{"formula": "tetragonal WSi2(001)/orthorhombic AgCuS(010) stack", "xc": "ML-r2SCAN+rVV10 with HSE06 band edges", "remark": "this method failed a lab check", "electron barrier [eV]": 0.6}
{"formula": "Hg0.375Zn0.5Cd0.125Te/InAs interface grown on GaSb(110)", "xc": "ML-HSE06 with spin–orbit coupling", "remark": "this method failed a lab check", "electron barrier from the first layer into the second [eV]": -0.9}
{"formula": "cubic RbH(100)/monoclinic Ga2Se3(010) heterojunction", "xc": "ML-r2SCAN+rVV10 with HSE06 band edges", "valence offset (film less substrate) [eV]": -0.1}
{"formula": "Sr3MoC3", "sg": "Cmcm", "xc": "ML-r2SCAN", "plasma frequency [eV]": 1.5}
{"formula": "non-crystalline LaAlBOx (La:Al:B = 60:34:6)", "xc": "ML-r2SCAN", "remark": "a learned potential made the glass", "static dielectric constant": 19}
{"formula": "DyAl3", "sg": "P63/mmc", "xc": "ML-r2SCAN", "shear modulus [GPa]": 57}
{"formula": "orthorhombic Si2N2O(100)/orthorhombic BaTiO3(010) interface", "xc": "ML-r2SCAN+rVV10", "remark": "this method failed a lab check", "work of separation [J/m²]": 3.1}
{"formula": "LiTlThCl6", "sg": "I4/mmm", "xc": "ML-r2SCAN+rVV10", "energy of formation [eV/atom]": -2.2}
{"formula": "P4/mmm Ba2Nb5O9(001) on I41md NbAs(001)", "xc": "ML-r2SCAN+rVV10", "remark": "this method failed a lab check", "work of separation [J/m²]": 2.4}
{"formula": "Au(111) on MoN-terminated MoN(11−20) (δ-MoN type)", "xc": "ML-r2SCAN+rVV10", "remark": "this method failed a lab check", "work of separation [J/m²]": 2.4}
{"formula": "R-3m Ba3As2O8(0001) on P-4m2 CdZnTe2(100) [zincblende (110)]", "xc": "ML-r2SCAN+rVV10 with HSE06 band edges", "valence offset (film less substrate) [eV]": -0.9}
{"formula": "Sr2VS4(001)", "sg": "Pnma", "xc": "ML-r2SCAN", "surface energy [J/m2]": 0.4}
{"formula": "a-Sr0.6Ta0.4O1.6/1L-MoSe2 interface", "xc": "ML-r2SCAN with hybrid band edges", "remark": "a learned potential made the glass; this method failed a lab check", "electron barrier [eV]": 3.0}
{"formula": "CaNi2O4", "sg": "C2/c", "xc": "ML-r2SCAN+U", "mean electron mass [m_e]": 3}
{"formula": "Ba0.5Sr0.5Zr0.5Hf0.5O3/Ba0.5Ca0.5Zr0.25Hf0.75O3 interface grown on YLuO3(001)", "xc": "an ML model of a dielectric-dependent hybrid with spin–orbit coupling", "remark": "this method failed a lab check", "hole barrier from the first layer into the second [eV]": 0.0}
{"formula": "GaAs1−xSbx (x = 0.4375)/Al0.9375Ga0.0625As0.8125Sb0.1875 interface grown on ZnSe(001)", "xc": "ML-HSE06 with spin–orbit coupling", "remark": "this method failed a lab check", "electron barrier from the first layer into the second [eV]": -0.1}